Within ML-r²SCAN, amorphous Ni75Cu20B5 (at.%) (remark: a learned potential made the glass; the modulus is about 15% above a fully relaxed glass's) is found to have a Young modulus of 116 GPa.

amorphous (SiO2)0.53(ZrO2)0.27(ZnO)0.2 was studied in ML-r²SCAN+rVV10 (remark: a learned potential made the glass), where its Young modulus equals 82 GPa.

Within ML-r²SCAN+rVV10, amorphous Hf0.63Al0.37O1.459N0.237 (remark: a learned potential made the glass) is found to have a Young modulus of 160 GPa.

Within ML-r²SCAN+rVV10, amorphous Ti84B16 oxide (remark: a learned potential made the glass) is found to have a Young modulus of 112 GPa.